Estimates, from a fitted model

Columns: ML-estimated characteristic Debye temperature [K]; ML-estimated total thermal conductivity [W/(m K)]; ML-estimated rigidity modulus [GPa]
Li₀.₃Ta₀.₈V₀.₂S₂ is 277 1.72 38
BaPO3 is 325 2.62 28
Co₀.₁Cr₀.₉B₂ is 914 30.0 170
NiCa₅Cd₂ is 227 19.4 15
Gd₃Co₀.₂₃Pt₁.₇₇ is 168 2.59 25
IrZnSb₂ is 251 9.8 47
SnTe₂ is 153 1.66 14
NbHoCa₂O₆ is 494 2.23 78